Machine-learning estimates, not calculations

{"formula": "alpha-GaN", "case": "pair made of arsenic incorporated on the nitrogen sublattice and niobium incorporated on the gallium sublattice", "xc": "ML-estimated HSE06", "binding energy (positive if they attract) (As_N(0) + Nb_Ga(0) → As_N–Nb_Ga(0)) [eV]": 0.45}